crystal  space group  case  method  ionization energy [eV]
(001) triclinic Li$_6$Ni$_2$O$_7$ surface  P$\bar{1}$  -  ML-r2SCAN+U+rVV10  4.67
Se2S  P1  (010) surface  ML-r2SCAN+rVV10  5.53
Co3V2O8  R-3m  (10-17) surface  ML-r2SCAN meta-GGA  6.13
ZrTi2Ni4Sb4  I-42m  (211) surface  ML-r2SCAN+rVV10  4.31